At the ML-r2SCAN+rVV10 with HSE06 band edges level, orthorhombic GeS(100) with a tetragonal FeF<sub>2</sub>(110) overlayer shows a barrier height for holes going from the film to the substrate of -0.66 eV.
According to ML-r2SCAN+rVV10 with HSE06 band edges, Fm-3m MgSe(100) on Fd-3m MgGa2O4(100) has a barrier height for holes going from the film to the substrate of 2.84 eV.
At the ML-r2SCAN+rVV10 with HSE06 band edges level, P31c Si3N4(10-10) on Fm-3m BaO(100) shows a barrier height for holes going from the film to the substrate of -0.02 eV.
At the ML-r2SCAN+rVV10 with HSE06 band edges level, tetragonal SnO<sub>2</sub>(100) with a tetragonal Bi<sub>2</sub>OS<sub>2</sub>(001) overlayer shows a barrier height for holes going from the film to the substrate of 2.74 eV.
At the ML-r2SCAN+rVV10 with HSE06 band edges level, monoclinic NiPS<sub>3</sub>(001) with a cubic HfO<sub>2</sub>(110) overlayer shows a barrier height for holes going from the film to the substrate of 0.55 eV.
At the ML-r2SCAN+rVV10 with HSE06 band edges level, tetragonal AlInP<sub>2</sub>(100) [zincblende (110)] with a hexagonal AlN(10-10) overlayer shows a barrier height for holes going from the film to the substrate of -1.84 eV.
At the ML-r2SCAN+rVV10 with HSE06 band edges level, half-Heusler HoNiSb(110) with a tetragonal MgF<sub>2</sub>(110) overlayer (remark: 4f levels left out) shows a barrier height for holes going from the film to the substrate of -7.10 eV.
At the ML-r2SCAN+rVV10 with HSE06 band edges level, cubic CdTe(111)A with a cubic InAs(111)A overlayer, fit 2 shows a barrier height for holes going from the film to the substrate of 0.42 eV.